Approximate values: calculated results with some random noise added.

Going by approximate DFT (r2SCAN), the ΔE$_m$ for 3D migration for Ga migration by the interstitial mechanism in LaAlO3 (R-3c, rhombohedral, charge +1) should be about 0.8 eV.
Entry for Si$_{0.5}$Ge$_{0.5}$ on (001) Si with N substitution for either Ge or Si at the interface (1.69×10¹⁴ atoms/cm²) (remark: another sort of site lies lower; the alloy is an ordered stand-in): approximate DFT (r2SCAN) relative energy ΔE (Si site, Si atomic layer 6, main interface site = 0) = about 0.1 eV.
The transition level (0/-2) above E$_v$ obtained with approximate PBE0 for a pair made of a tungsten atom occupying a hafnium lattice site and a tin atom occupying a hafnium lattice site in m-HfO$_2$ is 4.4 eV.
Our approximate r²SCAN+rVV10 with HSE06 band edges estimate of the valence band offset (bottom layer relative to the top layer) for the In2Se3-up/BiI$_3$ vdW heterojunction (remark: this method failed a lab check: barrier for holes) is -0.25 eV.
Estimated E(interstitial in Ge interior) − E(main interface site) for the Ge/Si(001) heterojunction with Cu incorporated interstitially at the interface (1.69×10¹⁴ atoms/cm²) (remark: another sort of site lies lower) (approximate DFT (r2SCAN)): about 0.5 eV.
In this work, the valence band offset (bottom layer relative to the top layer) for the HfNI/HfSSe vdW heterojunction (remark: this method failed a lab check: barrier for holes) at the approximate r²SCAN+rVV10 with HSE06 band edges level is -0.14 eV.
With exchange and correlation described by approximate r²SCAN+rVV10 with HSE06 band edges, the conduction band offset (film relative to the substrate) for Fm-3m MgO(100) on P-3m1 Li2CeN2(0001) is 1.96 eV.
